Learned estimates of DFT results

According to ML-r²SCAN, C6CaCrFe2Y2 (space group Pm, #6) has a lowest plasma frequency of 0.94 eV.
According to ML-r²SCAN, CsLiO15P4SeZn (space group P-1, #2) has a Poisson ratio of 0.238.
According to ML-r²SCAN, Ge2InRh3 (space group P6_3/mmc, #194) has an interband ε2 (3 eV) of 10.3.
At the ML-r²SCAN level, CuSb2W (space group I4/mmm, #139) shows an absorption of a small sphere in water (400 to 700 nm) of 9.8 μm²/μm³.
According to ML-r²SCAN with HSE06's shift, amorphous Ti53Si47 oxynitride with 7% N (remark: a learned potential made the glass; this method failed a lab check) has a refractive index at 633 nm of 1.947.
According to ML-r²SCAN, a (100)-oriented surface of N2O3Ru3 (space group Cmcm, #63) has a filled surface states above valence top of 0.168 eV.
At the ML-r²SCAN with HSE06's shift level, amorphous S80Sn20 oxide (remark: a learned potential made the glass; this method failed a lab check) shows a refractive index at 633 nm of 1.673.
According to ML-r²SCAN+SOC, OSeSnSr (space group Pmm2, #25) has a valence spin splitting of 5.12 meV.